Machine-learning estimates, not calculations

According to surrogate r2SCAN+rVV10, rhombohedral SrCN2 (01-12) on an orthorhombic Bi2S3 (100) substrate has a work of separation of 0.46 J/m².
According to surrogate r2SCAN+rVV10, Fm-3m Th(100) on P4mm BaTiO3(100) (remark: this method failed a lab check: work of separation) has a work of separation of 2.27 J/m².
According to surrogate r2SCAN+rVV10, cubic Sr3SnO (100) on an orthorhombic Cd2GeAs4 (001) substrate (remark: this method failed a lab check: work of separation) has a work of separation of 1.16 J/m².
At the surrogate r2SCAN+rVV10 level, wurtz-stannite Cu2HgSiS4 (110) on an α-ThSiO4 (110) substrate shows a work of separation of 0.63 J/m².
According to surrogate r2SCAN+rVV10, orthorhombic Pd3Te2 (010) on a CsCl-type PrHg (110) substrate has a work of separation of 2.23 J/m².
According to surrogate r2SCAN+rVV10, rhombohedral IrF3 (01-12) on a β-TeO3 (01-12) substrate has a work of separation of 2.9 J/m².
According to surrogate r2SCAN+rVV10, Pt3Sn(111) on Y2Si2O7(111) (thortveitite structure) (remark: this method failed a lab check: a work of adhesion's change between two substrates) has a work of separation of 0.86 J/m².
According to surrogate r2SCAN+rVV10, cubic K2PdCl6 (111) on a rhombohedral CdCl2 (0001) substrate has a work of separation of 0.21 J/m².
According to surrogate r2SCAN+rVV10, tetragonal Nb3B2 (110) on a trigonal MgBr2 (0001) substrate (remark: this method failed a lab check: work of separation) has a work of separation of 0.51 J/m².
According to surrogate r2SCAN+rVV10, tetragonal WSi2 (110) on a rhombohedral MgTiO3 (0001) substrate (remark: this method failed a lab check: work of separation) has a work of separation of 0.94 J/m².
At the surrogate r2SCAN+rVV10 level, Ni(111) on PdSi(011) (MnP structure) (remark: this method has passed no lab check, and failed one on pairs that react) shows a work of separation of 3.63 J/m².
According to surrogate r2SCAN+rVV10, orthorhombic ZrGe2 (010) on a CsCl-type PrHg (110) substrate has a work of separation of 2.24 J/m².
According to surrogate r2SCAN+rVV10, Pnma PdGe(101) on P63/mmc VP(10-10) has a work of separation of 2.02 J/m².
According to surrogate r2SCAN+rVV10, orthorhombic HfGeTe4 (010) on an orthorhombic ScAlN2 (110) [wurtzite (10-10)] substrate has a work of separation of 0.43 J/m².
At the surrogate r2SCAN+rVV10 level, Fm-3m Fe3Si(110) on P-6m2 WN(10-10) shows a work of separation of 2.9 J/m².
According to surrogate r2SCAN+rVV10, bcc Nb (110) on a tetragonal Ta4N5 (001) substrate has a work of separation of 3.43 J/m².
At the surrogate r2SCAN+rVV10 level, cubic Cs2PbCl6 (111) on a trigonal HfS2 (0001) substrate shows a work of separation of 0.22 J/m².
At the surrogate r2SCAN+rVV10 level, orthorhombic CuSbS2 (001) on a rhombohedral NaHF2 (11-20) substrate shows a work of separation of 0.26 J/m².
At the surrogate r2SCAN+rVV10 level, bcc Li (100) on an orthorhombic Cu3Sn (001) substrate shows a work of separation of 1.78 J/m².
At the surrogate r2SCAN+rVV10 level, orthorhombic LaScO3 (001) on a monoclinic NdS2 (100) substrate shows a work of separation of 1.15 J/m².
At the surrogate r2SCAN+rVV10 level, Pnnm CrB4(001) on P42/mnm ZnF2(101) (remark: this method failed a lab check: work of separation) shows a work of separation of 1.58 J/m².
According to surrogate r2SCAN+rVV10, cubic SrTiO3 (100) on a trigonal Er2O2Se (0001) substrate has a work of separation of 1.34 J/m².
According to surrogate r2SCAN+rVV10, cubic LuRh2 (111) on a hexagonal LiO (0001) substrate (remark: this method failed a lab check: work of separation) has a work of separation of 4.66 J/m².
According to surrogate r2SCAN+rVV10, cubic ZnS (111)B on a fluorite CaF2 (111) substrate has a work of separation of 0.55 J/m².
According to surrogate r2SCAN+rVV10, D03 Fe3Al (110) on a CsCl-type TbZn (110) substrate has a work of separation of 3 J/m².
According to surrogate r2SCAN+rVV10, hexagonal Ho (0001) on an α-Ti2Se (110) substrate has a work of separation of 2.95 J/m².
According to surrogate r2SCAN+rVV10, half-Heusler NbFeSb (110) on a cubic InAs (110) substrate has a work of separation of 2.27 J/m².
According to surrogate r2SCAN+rVV10, hexagonal Be (0001) on an AlB2-type YSi2 (10-11) substrate has a work of separation of 1.9 J/m².
According to surrogate r2SCAN+rVV10, fcc Pd (110) on a cubic Cu3Au (110) substrate has a work of separation of 4.46 J/m².
At the surrogate r2SCAN+rVV10 level, Pnma Ni3B(011) on Pnma Nb2C(100) shows a work of separation of 4.45 J/m².
At the surrogate r2SCAN+rVV10 level, stannite Ag2ZnSnS4 (001) on a cubic LiBr (100) substrate shows a work of separation of 0.45 J/m².
According to surrogate r2SCAN+rVV10, P42/mnm MoO2(101) on P63/mmc Hf(0001) has a work of separation of 4.44 J/m².